Estimated by a model fitted to DFT

## α-Al2O3 (R-3c), Y_Al-N_i complex
surrogate HSE06 results
remark: shallow levels aren't counted
depth of the +1/0 level below the CBM: 5.29 eV

## 4H-SiC, Y occupying one Si site immediately neighbouring one Au atom in place of a host Si atom
ML-estimated HSE06 results
remark: shallow levels aren't counted
CBM-referenced depth of ε(-1/-2): 1.77 eV